{"compound": "ScFe₄Pt(010)", "space_group": "Cmcm, No. 63", "method": "an ML model of the study of adsorption in HSE06 (starting from r2SCAN+rVV10's structures)", "adsorption energy of H by HSE06 [eV]": -0.68}
{"compound": "Co (0001)/MoC (101̄0) stack", "method": "ML-r2SCAN+rVV10", "remark": "this method failed a lab check", "work of separation [J/m²]": 4.81}
{"compound": "gallium(III) oxide (Ga₂O₃)", "space_group": "R3̄c, No. 167", "system": "oxygen self-interstitial", "method": "ML-r2SCAN with HSE06 band edges", "remark": "further charges may be stable", "transition level above valence band (+1/0) [eV]": 1.38}
{"compound": "Ce16Gd24Ga5", "space_group": "I4/mmm", "method": "ML-r²SCAN", "shear modulus [GPa]": 23.9}
{"compound": "MgHf₂C₃", "space_group": "P6₃/mmc, No. 194", "method": "ML-r²SCAN", "shear modulus [GPa]": 107}
{"compound": "Co₂B (101) [I4/mcm]/Pt (111) [Fm3̄m] interface", "method": "ML-r2SCAN+rVV10", "remark": "this method failed a lab check", "work of separation [J/m²]": 4.51}
{"compound": "Fm-3m Pt(100) on P-3m1 Mg3Sb2(0001), fit 2", "method": "ML-r2SCAN+rVV10", "remark": "this method failed a lab check", "work of separation [J/m²]": 2.89}
{"compound": "K₂GeTeSe₂", "space_group": "Imm2, No. 44", "system": "neutral potassium vacancy defect, K-rich", "method": "ML-r²SCAN", "formation energy [eV]": 3.41}
{"compound": "Cu(001) on ZnTiO3(0001) (ilmenite structure)", "method": "ML-r2SCAN+rVV10 with HSE06 band edges", "electron barrier [eV]": 1.83}
{"compound": "MgTe₀.₀₆₂₅S₀.₉₃₇₅/ZnTe₀.₈₁₂₅S₀.₁₈₇₅ heterojunction grown on Si₀.₇₅Ge₀.₂₅(110)", "method": "ML-HSE06+SOC", "remark": "this method failed a lab check", "electron barrier from the first layer into the second [eV]": -0.05}
{"compound": "lithium hexafluorotantalate (LiTaF₆)", "space_group": "R3̄, No. 148", "method": "ML-GW (G0W0 from r2SCAN)", "predicted band gap [eV]": 11.06}
{"compound": "ordered Cs₀.₅Li₀.₅CaF₃", "space_group": "P2₁2₁2, No. 18", "system": "fluorine self-interstitial, in the growth limit that most favours this defect", "method": "ML-r2SCAN with HSE06 band edges", "remark": "further charges may be stable", "formation energy with Fermi level in mid gap [eV]": -0.69}
{"compound": "Tl₂SiO₅(001)", "space_group": "I4₁/amd, No. 141", "method": "ML-r²SCAN", "surface energy [J/m²]": 0.76}
{"compound": "amorphous SiO2/HfO2 with an oxide layer of 75% Te and 25% Tm", "method": "ML-r²SCAN", "remark": "a learned potential made the glass; this method failed a lab check; the HfO2 is largely crystalline", "threshold shift [V]": -0.679}
{"compound": "C4H8AsOCrS2", "space_group": "P-1", "method": "ML-r2SCAN+rVV10", "predicted band gap [eV]": 2.21}
{"compound": "PbTiO₃ (100) [P4mm] on top of InGaAs₂ (100) [P4̄m2] [zincblende (110)], fit 2", "method": "ML-r2SCAN+rVV10 with HSE06 band edges", "valence offset (film less substrate) [eV]": -1.64}
{"compound": "MoW/SiO₂ interface", "method": "ML-r²SCAN", "remark": "a learned potential made the glass", "unrelaxed work of separation [J/m²]": 1.85}
{"compound": "Ag(111) on NaTaO3(001) (orthorhombic perovskite structure)", "method": "ML-r2SCAN+rVV10 with HSE06 band edges", "electron barrier [eV]": 0.27}
{"compound": "Sr₂CoO₂I₂ in bilayer form", "method": "ML-r2SCAN+rVV10", "remark": "this method failed a lab check", "work of separation [J/m²]": 0.281}
{"compound": "Ba₄Hf₃O₁₀", "space_group": "I4/mmm, No. 139", "method": "ML-r²SCAN", "remark": "without LO-TO splitting", "highest zone-center phonon [cm⁻¹]": 712}
{"compound": "GaAs₀.₄₃₇₅P₀.₀₆₂₅Sb₀.₅/Al₀.₀₆₂₅In₀.₉₃₇₅P heterojunction grown on InP(001)", "method": "ML-HSE06+SOC", "remark": "this method failed a lab check", "electron barrier from the first layer into the second [eV]": -0.10}
{"compound": "La2Al4Y3Ge", "space_group": "P-4m2", "method": "ML-r²SCAN", "plasma frequency [eV]": 2.27}
{"compound": "V₃In₂N₄(011̄2)", "space_group": "P3̄m1, No. 164", "method": "ML-r²SCAN", "surface energy [J/m²]": 0.97}
{"compound": "Bi(0001) on V2C(110) (ζ-Fe2N structure)", "method": "ML-r2SCAN+rVV10", "remark": "this method failed a lab check", "work of separation [J/m²]": 2.11}
{"compound": "Ba₃As₂S₈(101̄0)", "space_group": "P3̄m1, No. 164", "system": "from the bulk band edges", "method": "ML-r2SCAN+rVV10", "ionization energy [eV]": 5.16}
{"compound": "Ba3CaSb2O9", "space_group": "R-3", "method": "ML-r²SCAN", "electron effective mass [electron masses]": 0.43}
{"compound": "Bi₃AlO₆", "space_group": "P422, No. 89", "method": "ML-r²SCAN", "static dielectric constant": 33.8}
{"compound": "SrCu₄Ge", "space_group": "Pmma, No. 51", "method": "ML-r²SCAN", "predicted band gap [eV]": 0.00}
{"compound": "BaLi₂SiTe₄(001)", "space_group": "I4̄2m, No. 121", "system": "from the bulk band edges", "method": "ML-HSE", "ionization energy [eV]": 5.13}
{"compound": "MoPt₄Cu(201)", "space_group": "C2/m, No. 12", "method": "ML-r²SCAN", "surface energy [J/m²]": 2.01}
{"compound": "Sn₂GeKrF₁₀", "space_group": "P1̄, No. 2", "method": "ML-r2SCAN+rVV10", "shear modulus [GPa]": 13.0}
{"compound": "K₃MgMn₂Cl₉", "space_group": "P2₁/m, No. 11", "method": "ML-r2SCAN+U+rVV10", "electron effective mass [electron masses]": 6.2}